formula & space group & theory & remark & result \\
\hline
ZnRhIn₄ & Pmma & ML-r2SCAN & - & mean imaginary dielectric constant ε₂ due to interband transitions at wavelengths of 800 to 2500 nm 47.7 \\
Sc11Bi3Se21 & Cmc21 & ML-r²SCAN+rVV10 shifted to the HSE06 gap & - & estimated energy difference ΔE (absorption onset minus band gap) 0.275 eV \\
Mn5SiP2 & P-3m1 & ML-r²SCAN+rVV10 & - & saturation magnetization 0.444 T \\
Ba2Ca2PRh & P4/mmm & ML-r2SCAN & - & elastic tensor component C33 55 GPa \\
Sb₃TiSn₂(PO₄)₆ & R3 & ML-r²SCAN+U shifted to the HSE06 gap & - & photon energy at which the direct absorption coefficient reaches 10 μm⁻¹ 3.48 eV \\
MgNiAu & Cm & ML-r2SCAN & - & abs. cross section per particle volume (small sphere in water, 400–700 nm) 17.7 μm²/μm³ \\
CuMnRh₄Se₈ & F4̄3m & ML-r2SCAN & - & vibrational free energy F_vib at T = 1000 K -382 meV per atom \\
Al5In2Ga4Au7 & Pm & ML-r2SCAN & - & abs. cross section per particle volume (small sphere in water, 400–700 nm) 11.9 μm²/μm³ \\
Ba₂CaZn₉Ag₆ & Cm & ML-r2SCAN & - & Pugh ratio (K/G) 3.51 \\
HfNi₃Cu₂ & Cmmm & ML-r2SCAN & - & transverse speed of sound 2.71 km s⁻¹ \\
LaSc₇Cd₈Te₈P₈ & C2/m & ML-r²SCAN+rVV10 and r²SCAN & - & wavenumber of the highest-lying longitudinal polar phonon 352 cm^-1 \\
CaHf₈TaInGa₆ & P4/mmm & ML-r2SCAN & - & D(E_F) with spin-orbit interaction 0.582 per eV per atom \\
P63/mmc Ti3SiC2(0001) on F-43m AlAs(110) & - & ML-r²SCAN+rVV10 with HSE06 band edges & this method failed a lab check & hole Schottky barrier 1.43 eV \\
Mg5Sc5Sn6 & Amm2 & ML-r2SCAN & - & Debye temperature 339 K \\
Bi₂ZnF₁₂ & P1̄ & ML-r²SCAN+rVV10 and r²SCAN & - & wavenumber of the highest-lying longitudinal polar phonon 627 cm^-1 \\
Ag₅Ni₄Cu & P4/mmm & ML-r2SCAN & - & elastic tensor component C33 164 GPa \\